# Machine-learning estimates (not calculations)

ML-r²SCAN run on InGaP2(110)/Hf5Ga3 interface finished: areal energy density of the interface = -0.3 J/m^2
ML-r²SCAN run on ZnO(0001)/HfNi2Si2 interface finished: areal energy density of the interface = -1.7 J/m^2